Surrogate-model predictions

Ni1 Si1 (#62), vacancy-mediated Bi diffusion on the Ni sublattice, orthorhombic by surrogate r²SCAN => migration barrier 2.45 eV
c-BN, Ta at the B position neighboring C at the B position by ML-estimated HSE (remark: shallow levels aren't counted) => (+1/0) thermodynamic transition level above the valence band edge 4.21 eV
4H-SiC, Co interstitial neighboring F at the C position by ML-HSE => binding energy (energy released on pairing) for neutral pair from neutral constituents 2.41 eV
Ga1 P1, vacancy-mediated Ba diffusion on the Ga sublattice, q = -4 by ML-r²SCAN => migration barrier 2.5 eV
Hf1 O2 (#29), interstitial Fe ($\mathrm{Fe_{i}}$) diffusion, polar orthorhombic, q = +2 by surrogate r²SCAN => migration barrier 2.58 eV
Ga1 N1, S at the N position neighboring Hf at the Ga position by ML-estimated HSE => binding energy (energy released on pairing) for neutral pair from neutral constituents -0.75 eV
As1 Ga1, Ga vacancy defect neighboring Nb at the Ga position by estimated HSE (remark: shallow levels aren't counted) => (0/-1) thermodynamic transition level above the valence band edge 0.25 eV
NiSi2 (Fm-3m), Lu migration by the vacancy mechanism, fluorite-type, on Ni's site, paired with a vacancy of Ni by estimated r²SCAN => migration barrier 3.34 eV
rutile SnO2 (P42/mnm), Ca on Sn's site next to Sb on Sn's site by ML-predicted HSE => binding energy (energy released on pairing) for neutral pair from neutral constituents 2.69 eV
Ge, vanadium interstitial neighboring Ag at a substitutional site by estimated HSE => binding energy (energy released on pairing) for neutral pair from neutral constituents 1.93 eV
C (#227), C self-interstitial neighboring Ag at a substitutional site by estimated HSE (remark: shallow levels aren't counted) => (-1/-2) thermodynamic transition level above the valence band edge 4.11 eV
Cu2O (Pn-3m), Fe on Cu's site next to Sc on Cu's site by surrogate HSE => binding energy (energy released on pairing) for $\mathrm{Fe_{Cu}}^{+1}$ + $\mathrm{Sc_{Cu}}^{+1}$ ⇌ ($\mathrm{Fe_{Cu}}$–$\mathrm{Sc_{Cu}}$)$^{+2}$ 0.03 eV